Calculated results with some random noise added

| compound | case | theory | result |
|---|---|---|---|
| 4H-SiC | S_C substitution next to Ti at a Si site | approximate HSE06 | +1/0 thermodynamic level (from VBM) 2.63 eV |
| β-Si3N4 | Ge on Si's site next to Ti on Si's site | approximate HSE06 | 0/-1 thermodynamic level (from VBM) 3.97 eV |
| α-Al2O3 | lithium substituting for aluminum | approximate HSE06 | E(-1/-2) − E_VBM 1.65 eV |